Rough figures, taken from calculations and perturbed at random

When a C atom occupying a N site paired with substitutional Ga on the Al sublattice in wurtzite AlN is calculated with approximate HSE06, the ε(0/-1) above the valence band maximum is 1.75 eV.
We ran approximate HSE06 on a complex of Sr substituting for La and a missing La atom in rhombohedral perovskite LaAlO3 (remark: Sr_La–v_La(+1) has rearranged away from the named sites; the host may rearrange around Sr_La–v_La(+1); a lower state of Sr_La–v_La(+1) may be missing) and found that its binding energy of the +1 complex is 1.23 eV.
When interstitial Li diffusion in CaF2 (space group Fm-3m) (fluorite-type, charge +1) is calculated with approximate r2SCAN, the migration energy (in all three dimensions) is 1.19 eV.
We ran approximate HSE06 on a V_Si vacancy beside an Al_Si substitution in 3C-SiC (remark: Al_Si–v_Si(+1) can rearrange into a lower defect; Al_Si–v_Si(0) can rearrange into a lower defect; Al_Si–v_Si can rearrange into a lower defect) and found that its transition level for +1/0 relative to the VBM is 0.07 eV.
When the N interstitial, q = +1 in zinc-blende BAs is calculated with approximate r2SCAN, the hopping barrier for long-range diffusion (in all three dimensions) is 1.1 eV.
When Pt on Si's site next to Zn on Si's site in silicon is calculated with approximate HSE06, the Fermi-level-dependent binding energy at the valence band's top is 1.78 eV.
We ran approximate HSE06 on a complex of a single F interstitial and a single N atom replacing O at nearest-neighbour separation in monoclinic ZrO2 (space group P21/c) (remark: N_O–F_i(+6) can rearrange into a lower defect; the host may rearrange around N_O–F_i(+6); N_O–F_i(+6) may not be converged; N_O–F_i can rearrange into a lower defect; F_i(+1) can rearrange into a lower defect; F_i can rearrange into a lower defect) and found that its binding energy (positive if they attract) (Fermi level at the host's own trapped hole's level) is 1.41 eV.
When the 1NN complex of the La_Hf substitutional defect with the H interstitial in HfZrO4 (space group Pc) (an ordered alloy) is calculated with approximate HSE06, the thermodynamic charge transition level (0/-2) from the valence band is 3.65 eV.